La2GdMoW2N9 (Pna21) | ML-r²SCAN, with HSE06's ε∞ | ε_s 26.3
HfSi2(010) (Cmcm)/Mg2SiO4(101) (Pnma) interface | ML-r²SCAN+rVV10 with HSE06 band edges (remark: this method failed a lab check) | n-type SBH 2.15 eV
monoclinic Ni3S (nickel sulfide) (#12), (111) facet | ML-r²SCAN | carbon adsorption energy calculated with the r²SCAN functional 2.23 eV
triclinic B18H18S2 (#2) | ML-r²SCAN+rVV10 | elastic shear modulus 4.77 GPa
amorphous Sc39Al37Si24 oxide | an ML model of a learned potential | ρ 3.09 g/cm^3
trigonal TlPa2O6 (thallium protactinium oxide) (#162), at 300 kelvin | ML-r²SCAN | κ_lat without phonon-isotope scattering 2.48 W m-1 K-1
monoclinic La2YbAlTe4O2 (#14) | ML-r²SCAN+rVV10 | predicted band gap 0.00 eV
CdZnS2 (P3m1), Cu on Zn's site, in the growth that favours it most | ML-r²SCAN+rVV10 with HSE06 band edges (remark: further charges may be stable) | E_form (E_F at midgap) 0.25 eV
monoclinic Li3CrV2O6 (lithium chromium vanadium oxide) (#12) | ML-HSE (remark: without LO-TO splitting) | ω_max(Γ) 654 cm^-1
triclinic zirconium pyroarsenate(001) (#2), from the bulk band edges | ML-r²SCAN | ionization potential (IP) 8.96 eV
Hf0.9Al0.05Si0.05O1.029N0.631 glass | ML-r²SCAN+rVV10 (remark: a learned potential made the glass) | ρ 9.44 g/cm^3
W6Fe7 (R-3m), (02-21) surface | ML-r²SCAN | surface energy per unit area 3.12 J/m2